Estimates for ideal, clean interfaces

vanadium monoboride (010) on top of V2B3(010) by ML-estimated r2SCAN+rVV10 => separation work 8.3 J/m^2
potassium(100) on top of titanium trialuminide (001) by ML-estimated r2SCAN+rVV10 => separation work 0.9 J/m^2
hafnium dodecaboride (111) on top of thallium antimony telluride (01-12) by ML-estimated r2SCAN+rVV10 (remark: this method failed a lab check: work of separation) => separation work 1 J/m^2
Co2FeSi(110) on top of yttrium scandate (100) by ML-estimated r2SCAN+rVV10 (remark: this method failed a lab check: work of separation) => separation work 2 J/m^2
chromium aluminum carbide (0001) on top of tungsten disilicide (101) by ML-estimated r2SCAN+rVV10 => separation work 4.7 J/m^2
AuZn(110) on top of disilicon dinitride oxide (010) by ML-estimated r2SCAN+rVV10 (remark: this method failed a lab check: work of separation) => separation work 1.5 J/m^2
scheelite-structured calcium tungstate (001)–rhodium(111) interface by ML-estimated r2SCAN+rVV10 (remark: this method failed a lab check: a work of adhesion's change between two substrates) => ideal work of separation (W_sep) 0.8 J/m^2
LaZn5(0001) on top of dihafnium silicide (001) by ML-estimated r2SCAN+rVV10 => separation work 3.4 J/m^2